Surrogate-model predictions

At the ML-predicted HSE06 level, the nearest-neighbour configuration of S on the C sublattice and the F interstitial in 3C-SiC shows a complex binding energy, S_C(+2) + F_i(-1) → S_C–F_i(+1) of 1.11 eV. At the ML-HSE06 level, the Cu_B-F_N complex in h-BN (space group P63/mmc) shows a binding energy in the neutral charge state of 6.47 eV. At the ML-predicted HSE06 level, the B_Si-Be_Si pair in α-quartz SiO2 shows a binding energy of the pair in charge state 0 of 1.76 eV. According to ML-predicted HSE06, a nearest-neighbor pair of Sc at a Si site and an Al_Zr substitution in ZrSiO4 (space group I41/amd) has a binding energy evaluated at the valence band's top of 0.95 eV. According to surrogate HSE06, interstitial Fe and Ga on the B sublattice side by side in zinc-blende BAs has a defect-pair binding energy for Ga_B(0) + Fe_i(0) → Ga_B–Fe_i(0) of 0.14 eV. According to estimated HSE06, a nearest-neighbor pair of Sn substituting for La and substitutional Be on the La sublattice in rhombohedral LaAlO3 (space group R-3c) has a complex binding energy for total charge +3 of 0.34 eV. According to estimated HSE06, Lu on Ge's site next to a vacancy of Ge in diamond-cubic Ge has an energy released by the reaction Lu_Ge(-1) + v_Ge(0) + h⁺ → Lu_Ge–v_Ge(0) of 2.23 eV. At the estimated HSE06 level, B on the Zn sublattice and a single O atom replacing S on neighbouring sites in zinc-blende ZnS (space group F-43m) shows a binding energy when E_F lies at mid-gap of 0.3 eV. At the estimated HSE06 level, nitrogen on the oxygen site next to scandium replacing a germanium atom in tetragonal GeO2 shows an energy gain upon N_O(+3) + Sc_Ge(-1) → N_O–Sc_Ge(+2) of 1.76 eV. According to surrogate HSE06, the C_O-Cu_i complex in Si2N2O (space group Cmc21) has a pair binding energy at total charge 0 of 2.01 eV. At the ML-predicted HSE06 level, C on Si's site next to Fe on Si's site in β-Si3N4 shows a binding energy (positive if they attract) (Fermi level at the conduction band's bottom) of -1.38 eV. At the ML-HSE06 level, a complex of Na at an interstitial site and a single O interstitial at nearest-neighbour separation in Hf0.5Zr0.5O2 in hafnia's polar orthorhombic form, with Hf and Zr in alternate (001) planes shows a binding energy (positive if they attract) (Fermi level at the conduction band's bottom) of 0.44 eV. At the ML-HSE06 level, Al on Cd's site next to P on Cd's site in zinc-blende CdTe (space group F-43m) shows a binding energy (attraction positive) for Al_Cd(+1) + P_Cd(-1) → Al_Cd–P_Cd(0) of 0.47 eV. According to ML-estimated HSE06, the N_O substitutional defect in the first coordination shell of a single Sc atom replacing Al in θ-Al2O3 has a binding energy associated with N_O(+1) + Sc_Al(0) → N_O–Sc_Al(+1) of 0.03 eV. At the ML-HSE06 level, interstitial Cr beside the Hf vacancy in ferroelectric orthorhombic HfO2 shows an association energy for v_Hf(-4) + Cr_i(+1) → v_Hf–Cr_i(-3) of 2.71 eV. At the ML-HSE06 level, B at a site normally held by Zr in the first coordination shell of As at a site normally held by Zr in monoclinic ZrO2 (space group P21/c) shows an equilibrium binding energy at the host's own trapped hole's level of 0.52 eV. At the ML-estimated HSE06 level, a complex of substitutional Se on the O site and Al occupying one La site at nearest-neighbour separation in hexagonal La2O3 shows a binding energy (positive if they attract) (Fermi level at the conduction band's bottom) of 0.51 eV. At the ML-HSE06 level, Mo on the W site next to a C interstitial in 2H-WSe2 shows a binding energy (positive if they attract) (Mo_W(0) + C_i(+1) → Mo_W–C_i(+1)) of 0.09 eV. At the ML-HSE06 level, Mg on Zn's site next to Mg on Zn's site in zincite (ZnO) shows a binding energy for Mg_Zn(0) + Mg_Zn(0) → Mg_Zn–Mg_Zn(0) of -0.01 eV. At the ML-estimated HSE06 level, one Cu atom in an interstitial position and Si substituting for Sn side by side in rutile SnO2 shows a binding energy (positive if they attract) (between neutral defects) of 0.68 eV. At the ML-HSE06 level, silicon substituting for titanium paired with a cobalt interstitial in rutile TiO2 (space group P42/mnm) shows a charge-neutral pair binding energy of 0.28 eV. According to ML-estimated HSE06, Zr on Ga's site next to interstitial F in α-GaN has a binding energy of the +1 complex of 0.6 eV. According to ML-HSE06, carbon on the aluminum site paired with a Mn_i interstitial in zinc-blende AlAs (space group F-43m) has an energy released by the reaction C_Al(-1) + Mn_i(0) → C_Al–Mn_i(-1) of 1.35 eV. According to ML-predicted HSE06, the Ag_C-C_i complex in C (space group Fd-3m) has an energy released by the reaction Ag_C(0) + C_i(0) → Ag_C–C_i(0) of 5.13 eV. According to ML-HSE06, Be at a site normally held by Cu paired with the S-on-O substitution at nearest-neighbour distance in cuprite Cu2O has a binding energy for E_F pinned at mid-gap of 0.23 eV. According to estimated HSE06, the Sn-on-Al substitution with Si substituting for Al as its nearest neighbour in w-AlN has an association energy for Si_Al(+1) + Sn_Al(-1) → Si_Al–Sn_Al(0) of 0.81 eV. At the surrogate HSE06 level, a complex of one F atom in an interstitial position and Ni at an interstitial site at nearest-neighbour separation in diamond cubic Si shows an energy lowering upon pairing, F_i(+1) + Ni_i(0) → F_i–Ni_i(+1) of 0.21 eV. According to ML-predicted HSE06, the Li_i defect paired with a single Ti atom replacing In at nearest-neighbour distance in InGaZnO4 (space group P2/m) (an ordered alloy) has a binding energy for E_F pinned at the conduction band's bottom of -0.25 eV. According to ML-HSE06, Sr at a site normally held by Zn adjacent to interstitial Cl in zinc-blende ZnSe has a complex binding energy with E_F at the conduction band's bottom of 0.34 eV. According to ML-HSE06, a nearest-neighbor pair of an extra, interstitial oxygen atom and a Mg_In substitution in c-In2O3 has a binding energy of the pair in charge state 0 of 1.13 eV.